{"compound": "AlN₂O₆F", "space_group": "P4bm", "method": "ML-DFT-r2SCAN", "clamped-ion permittivity ε_∞ computed with the r2SCAN functional": 2.29}
{"compound": "Al2GeO5", "space_group": "Imm2", "method": "ML-DFT-r2SCAN", "clamped-ion permittivity ε_∞ computed with the r2SCAN functional": 3.06}